Q: What does ML-r2SCANh give for 1:2 ordered perovskite Ca3MgNb2O9?
A: The total (electronic + ionic) dielectric constant is 29.

Task: estimate the ML-r²SCAN result for tetragonal Al3Ni2Pd2 (P4/mbm, tetragonal).
Answer: estimated E_gap 0.0 eV